NbNi₂Te₂ (2L)
functional: ML-r²SCAN+rVV10
remark: this method failed a lab check
interfacial work of separation: 0.376 J m-2

TaTcS₄ (2L)
functional: ML-r²SCAN+rVV10
remark: this method failed a lab check
interfacial work of separation: 0.352 J m-2